Calculated results with some random noise added

1. zinc-blende Si0.5Ge0.5, antimony-phosphorus pair (SbSi–PGe), ordered alloy phase: approximate HSE (remark: P_Ge–Sb_Si(+2) can rearrange into a lower defect) E_bind (EF at midgap, > 0 is attractive) -0.75 eV
2. zinc-blende GaSb, vacancy-tellurium pair (VGa–TeSb): approximate HSE E_bind ((Te_Sb–Va_Ga)^{2-} from Te_Sb^{+} + Va_Ga^{3-}, > 0 is attractive) 0.83 eV
3. 3C-SiC [F-43m], B on C's site next to a vacancy of C: approximate HSE E_bind ((B_C–Va_C)^{+} from B_C^{-} + Va_C^{2+}, > 0 is attractive) 1.24 eV
4. wurtzite GaN, nitrogen-hydrogen pair (N_i–H_i): approximate HSE E_bind ((H_i–N_i)^{+} from H_i^{+} + N_i^{0}, > 0 is attractive) 1.41 eV
5. wurtzite AlN [No. 186], zinc-lithium pair (ZnAl–LiAl): approximate HSE E_bind ((Li_Al–Zn_Al)^{3-} from Li_Al^{2-} + Zn_Al^{-}, > 0 is attractive) -0.86 eV
6. hexagonal GeO2, phosphorus-phosphorus pair (PGe–PGe): approximate HSE (remark: the host may rearrange around P_Ge–P_Ge(0)) E_bind (neutral defects, > 0 is attractive) 1.15 eV
7. θ-Al2O3 [No. 12], fluorine-fluorine pair (FO–FO): approximate HSE E_bind (neutral defects, > 0 is attractive) 1.76 eV
8. zinc-blende GaAs [F-43m], Zn on Ga's site next to a vacancy of Ga: approximate HSE (remark: Zn_Ga–v_Ga(0) can rearrange into a lower defect; the host may rearrange around Zn_Ga–v_Ga(0); Zn_Ga–v_Ga can rearrange into a lower defect; v_Ga can rearrange into a lower defect) E_bind (neutral defects, > 0 is attractive) 0.17 eV
9. cubic InP [No. 216], tin-silicon pair (SnIn–SiIn): approximate HSE E_bind (neutral defects, > 0 is attractive) 0.18 eV
10. diamond cubic Si [Fd-3m], Sn on Si's site next to Sn on Si's site: approximate HSE E_bind ((Sn_Si–Sn_Si)^{0} from Sn_Si^{0} + Sn_Si^{0}, > 0 is attractive) 0.28 eV
11. sinoite (Si2N2O), oxygen-fluorine pair (ON–FO): approximate HSE E_bind ((F_O–O_N)^{2+} from F_O^{+} + O_N^{+}, > 0 is attractive) -0.76 eV
12. wurtzite ZnO [No. 186], gallium-silver pair (GaZn–AgZn): approximate HSE E_bind (EF at midgap, > 0 is attractive) 0.22 eV
13. c-BN, silicon-oxygen pair (SiB–ON): approximate HSE E_bind ((O_N–Si_B)^{2+} from O_N^{+} + Si_B^{+}, > 0 is attractive) -0.87 eV
14. monoclinic Ga2O3, oxygen-sulfur pair (O_i–S_O): approximate HSE E_bind ((S_O–O_i)^{2-} from S_O^{0} + O_i^{2-}, > 0 is attractive) 0 eV
15. diamond-cubic Ge [Fd-3m], In on Ge's site next to a vacancy of Ge: approximate HSE E_bind (EF at the VBM, > 0 is attractive) 1.75 eV
16. cubic GaP, magnesium-cadmium pair (MgGa–CdGa): approximate HSE E_bind ((Cd_Ga–Mg_Ga)^{0} from Cd_Ga^{-} + Mg_Ga^{-} + 2 h⁺, > 0 is attractive) -0.14 eV
17. ordered Hf0.5Zr0.5O2 [No. 7], yttrium-nitrogen pair (YHf–NO), ordered alloy phase: approximate HSE E_bind (neutral defects, > 0 is attractive) 1.32 eV
18. cubic In2O3, silicon-silicon pair (SiIn–SiIn): approximate HSE E_bind ((Si_In–Si_In)^{2+} from Si_In^{+} + Si_In^{+}, > 0 is attractive) 0.33 eV
19. monoclinic ZrO2 [No. 14], titanium-strontium pair (TiZr–SrZr): approximate HSE (remark: the host may rearrange around Sr_Zr–Ti_Zr(0); the host may rearrange around Sr_Zr(0)) E_bind ((Sr_Zr–Ti_Zr)^{0} from Sr_Zr^{0} + Ti_Zr^{0}, > 0 is attractive) 0.82 eV
20. zircon (ZrSiO4), hydrogen-aluminum pair (H_i–Al_Si): approximate HSE E_bind (neutral defects, > 0 is attractive) 6.17 eV
21. cubic BAs [F-43m], Be on B's site next to a vacancy of B: approximate HSE E_bind (neutral defects, > 0 is attractive) 0.38 eV
22. sphalerite (ZnS), aluminum-aluminum pair (AlZn–AlZn): approximate HSE E_bind (neutral defects, > 0 is attractive) 0.36 eV
23. alpha-quartz SiO2 [P3221], N on O's site next to interstitial Na: approximate HSE E_bind (neutral defects, > 0 is attractive) 4.99 eV
24. 2H-WS2 [No. 194], vacancy-nitrogen pair (VS–NS): approximate HSE E_bind (EF at midgap, > 0 is attractive) 0.24 eV
25. sphalerite ZnSe, nitrogen-nitrogen pair (NSe–NSe): approximate HSE E_bind ((N_Se–N_Se)^{3+} from N_Se^{-} + N_Se^{-} + 5 h⁺, > 0 is attractive) 3.74 eV
26. InGaZnO4 [P2/m], Al on Zn's site next to Li on Zn's site, an ordered alloy: approximate HSE E_bind ((Al_Zn–Li_Zn)^{+} from Al_Zn^{+} + Li_Zn^{0}, > 0 is attractive) 0.37 eV
27. monoclinic HfO2 [No. 14], nitrogen-fluorine pair (N_i–F_O): approximate HSE (remark: F_O–N_i can rearrange into a lower defect; N_i can rearrange into a lower defect) E_bind (EF at midgap, > 0 is attractive) 0.42 eV
28. beta-Si3N4 [No. 176], vacancy-boron pair (VN–BSi): approximate HSE (remark: B_Si–v_N(-2) has rearranged away from the named sites) E_bind ((B_Si–Va_N)^{2-} from B_Si^{-} + Va_N^{-}, > 0 is attractive) -0.79 eV
29. 2H-MoS2 [No. 194], hydrogen-fluorine pair (H_i–F_S): approximate HSE E_bind (neutral defects, > 0 is attractive) 1.36 eV
30. C [No. 227], tin-phosphorus pair (SnC–PC): approximate HSE E_bind (neutral defects, > 0 is attractive) -1.72 eV
31. tetragonal SrTiO3, vacancy-iron pair (VO–FeTi): approximate HSE (remark: sensitive to the host's soft mode; the perfect host can distort, which the reference lacks) E_bind ((Fe_Ti–Va_O)^{+} from Fe_Ti^{-} + Va_O^{2+}, > 0 is attractive) -0.15 eV
32. A-La2O3, vacancy-yttrium pair (VLa–YLa): approximate HSE (remark: the host may rearrange around Y_La–v_La(0); the host may rearrange around v_La(0)) E_bind (neutral defects, > 0 is attractive) -0.12 eV